Calculated results with some random noise added

- monoclinic HfO2, Y_Hf substitution paired with substitutional Zr on the Hf sublattice: approximate HSE06 (remark: the host may rearrange around Y_Hf(+1)) pair binding energy at total charge +1 0.15 eV